MgPt4Zn [P63/mcm]
functional: ML-DFT (r2SCAN)
width of the hyperbolic region: 0.000 eV

iridium boride Ir2B [Fdd2, No. 43]
functional: ML-DFT (r2SCAN)
width of the hyperbolic region: 0.000 eV

Ti3Ni2Zn3 [P-62m]
functional: ML-DFT (r2SCAN)
width of the hyperbolic region: 0.000 eV

Y-Ga-Pd-Au compound Y8Ga8PdAu3 [C2/m, No. 12]
functional: ML-DFT (r2SCAN)
width of the hyperbolic region: 0.000 eV

Ca-La-Rh compound CaLa2Rh [P21/m, No. 11]
functional: ML-DFT (r2SCAN)
width of the hyperbolic region: 0.000 eV

Cu2Ge2F [C2/c]
functional: ML-DFT (r2SCAN)
width of the hyperbolic region: 0.047 eV

Sr2Rh4AuSi3 [P-4m2]
functional: ML-DFT (r2SCAN)
width of the hyperbolic region: 0.000 eV

La5Y2MgIn3Ga [Amm2, No. 38]
functional: ML-DFT (r2SCAN)
width of the hyperbolic region: 0.000 eV

Sr4MnAlSi2Ge3 [P4/mbm, No. 127]
functional: ML-DFT (r2SCAN)
width of the hyperbolic region: 0.018 eV

Y6Pa7 [R-3m]
functional: ML-DFT (r2SCAN)
width of the hyperbolic region: 0.000 eV

Sc3Ni8Zn [R3m]
functional: ML-DFT (r2SCAN)
width of the hyperbolic region: 0.000 eV

Ti-Nb-Pd compound Ti2Nb3Pd [P-1, No. 2]
functional: ML-DFT (r2SCAN)
width of the hyperbolic region: 0.000 eV